| formula | symmetry | method | ħω_p (intraband, unscreened) [eV] |
|---|---|---|---|
| Ca2Cu2Au | P4/mbm | ML-DFT-r2SCAN | 4.78 |
| Pt5Sn | C2/m, #12 | ML-DFT-r2SCAN | 4.36 |
| LaNiCu2Hf | Imm2 | ML-DFT-r2SCAN | 3.78 |
| Mn2Al4Co7Ni19 | P4/mmm | ML-DFT-r2SCAN | 4.97 |
| BaCa3Y2Si3GeRh10 | P1 | ML-DFT-r2SCAN | 2.82 |
| TaPd6Au5 | Cmmm, #65 | ML-DFT-r2SCAN | 4.17 |
| Y3Ti7Mn2N11 | C2/m | ML-DFT-r2SCAN | 2.66 |
| Pd3Au2Ca2 | C2/m | ML-DFT-r2SCAN | 4.44 |
| TaNiB2 | Pnma | ML-DFT-r2SCAN | 3.12 |
| Ba4Ni3In16 | P4/mmm, #123 | ML-DFT-r2SCAN | 3.27 |
| YCu2 | P42/mnm, #136 | ML-DFT-r2SCAN | 4.21 |
| Ti3GaGe8Pt28 | I4mm, #107 | ML-DFT-r2SCAN | 2.48 |
| TaZrAs | I213 | ML-DFT-r2SCAN | 2.47 |
| Cu2InSe3 | Imm2, #44 | ML-r2SCAN+rVV10 | 3.03 |
| YZrMg | C2/m | ML-DFT-r2SCAN | 2.69 |
| Ni8P2Te | C2/m, #12 | ML-DFT-r2SCAN | 3.43 |